Properties predicted by machine learning (not calculations):

According to ML-r2SCAN+rVV10, a ScS(100)/FeSi(100) junction (remark: this method failed a lab check) has a W_sep of 2.19 J/m^2.

According to ML-r2SCAN+rVV10, an Au(100)/CoAl2O4(110) junction, fit 2 (remark: this method failed a lab check) has a W_sep of 0.92 J/m^2.